Learned estimates of DFT results.

According to ML-r2SCAN with HSE06 band edges, a Mg_Al center in ordered In0.5Al0.5P [I-42d, #122] (in the growth that favours it most) (remark: further charges may be stable) has a defect formation energy at the valence band maximum (q = -1) of 1.6 eV.
At the ML-r2SCAN meta-GGA level, CuAgAu [P4/nmm, #129] shows a ρλ of 9 ×10⁻¹⁶ Ω m².
At the ML-r2SCAN meta-GGA level, Y6Ga12Fe2Co17Pt9 [Pmmm] shows an imaginary dielectric function ε2 (interband only) at 3 eV of 13.
At the ML-r2SCAN+U+rVV10 shifted to the HSE06 gap level, In2OF7 [Pc] shows an ideal PCE at 0.5 μm absorber thickness (direct transitions only) of 1 %.
According to ML-r2SCAN+rVV10, TiPuI4 [P2/m] has a density of 6.0 g/cm3.
At the ML-r2SCAN+rVV10 level, K3ScAs2 [Ibam] shows an energy spacing of the two uppermost valence bands of 0.46 eV.
At the ML-r2SCAN meta-GGA level, the (10-12) surface of BaCd(SO3)F2 [P63/m] shows a position of filled surface states above the valence band edge of 0.51 eV.
At the ML-r2SCAN meta-GGA level, KBa2Nb3O9 [P-3m1, #164] shows an average phonon wavenumber of 307 cm^-1.